Estimates from a network trained on simulations (not calculations):

Q: What does ML-r²SCAN+rVV10 give for non-crystalline B-Si-Na-O (cation ratio B:Si:Na = 52:42:6) (remark: a learned potential made the glass)?
A: The energy of formation from the elements is -2.73 eV per atom.

Task: estimate the ML-r²SCAN+rVV10 result for OSnSbAs in Cc (at 300 K).
Answer: monoisotopic lattice thermal conductivity 3.3 W m⁻¹ K⁻¹

Task: estimate the ML-r²SCAN result for an amorphous SiO2/HfO2 gate stack with 75% Dy–25% Tl oxide dipole layer (remark: a learned potential made the glass; this method failed a lab check; the HfO2 is largely crystalline).
Answer: Vt shift -0.589 V

Task: estimate the ML-r²SCAN result for a neutral vacancy on the La sublattice in LaIrGe3 in Cmmm, #65 (La-rich).
Answer: ΔEf 4.56 eV